{"compound": "a-HfSiO4 with a crystalline PbNiN2 overlayer, with 7 O/nm² at the interface", "method": "ML-DFT (r2SCAN)", "remark": "a learned potential made the glass", "unrelaxed W_sep [J/m2]": 1.6}